Machine-learning estimates (not calculations).

With ML-DFT (r2SCAN), we obtain for the (010) surface of Ti5NbNi12 (C2/m) a r²SCAN adsorption energy of H2O of -1.0 eV.
With ML-r2SCAN+rVV10, we obtain for glassy Sc24.3W5.9Ta4.5O65.3 (remark: a learned potential made the glass) a modulus of elasticity of 109 GPa.
With ML-r2SCAN+U, we obtain for BaCaNiF6 (P-31c) a hole effective mass of 29 m_0.
With ML-DFT (r2SCAN), we obtain for a TaPt2/Si(111) Schottky contact, with segregated B an areal energy density of the interface of 0.4 J m⁻².
Calculations on the V2C(111)/Zn(0001) interface with ML-r2SCAN+rVV10 (remark: this method failed a lab check) yield a W_sep of 2.7 J m⁻².
Calculations on CaAgPO4·2H2O (Cc) with ML-r2SCAN and r2SCAN+rVV10 yield a static dielectric constant κ of 8.
Calculations on the (110) surface of MoAlSi (Fdd2) with ML-DFT (r2SCAN) yield a work function Φ of 4.4 eV.
Calculations on glassy arsenic-antimony-sulfur (19 at.% As, 19 at.% Sb and 62 at.% S) with an ML model of a learned potential yield a density of 3.5 g/cc.
Calculations on the (010) surface of BiW2B (Cmcm) with ML-DFT (PBEsol) yield an E_surf of 0.1 J m⁻².
With ML-DFT (r2SCAN), we obtain for Ca2MgRh4Ga3 (P-4m2) a shear modulus G of 32 GPa.
With ML-DFT (r2SCAN), we obtain for CdGa2SiN4 (I-42m) a predicted bandgap of 2.2 eV.
With ML-r2SCAN+rVV10, we obtain for the Sc-terminated ScB2(11−21)/TiN(001) interface (remark: this method failed a lab check) a W_sep of 1.6 J m⁻².
Calculations on a neutral Cr vacancy in ZrCr5P3 (P21/m) (Cr-rich) with ML-DFT (r2SCAN) yield a ΔEf of 0.7 eV.
With ML-hybrid DFT (HSE06), we obtain for Sr3Hf2S7 (I4/mmm) an electronic part of the relative permittivity (εel) of 6.1.
With ML-DFT (r2SCAN), we obtain for a neutral Ta vacancy in TaPt (Cmcm) (Ta-rich) a ΔEf of 2.6 eV.
Calculations on a PtSn4/Ge(111) Schottky contact with ML-r2SCAN with HSE06 band edges (remark: this method failed a lab check) yield an electron barrier height of 0.7 eV.
Calculations on CaY4Ho2CoTe4 (P21/m) with ML-optB86b-vdW (remark: 4f levels left out) yield a predicted bandgap of 0.0 eV.
Calculations on the Mo-terminated MoB2(0001)/Ru(0001) interface with ML-r2SCAN+rVV10 (remark: this method failed a lab check) yield a W_sep of 5.7 J m⁻².
Calculations on a neutral Zr vacancy in Zr2Nb2Si3Ge (P21/c) (Zr-rich) with ML-DFT (r2SCAN) yield a ΔEf of 3.4 eV.
With ML-r2SCAN+rVV10, we obtain for ML BiOCl supported on Ca2N an unrelaxed work of separation W_sep of 2.1 J m⁻².
Calculations on Na2MgCrF7 (Imma) with ML-hybrid DFT (HSE06) yield an electronic part of the relative permittivity (εel) of 2.0.
Calculations on Nb3Ir4Al2Sb3 (Fmm2) with ML-DFT (r2SCAN) yield a high-frequency dielectric constant ε∞ (r2SCAN) of 19.
Calculations on Sr6AcGa2BiO12 (P-1) with ML-DFT (r2SCAN) yield a static dielectric constant κ of 19.
With ML-DFT (r2SCAN), we obtain for the (103) surface of Ba5Hg2C (I4/mmm) a r²SCAN adsorption energy of H of -0.7 eV.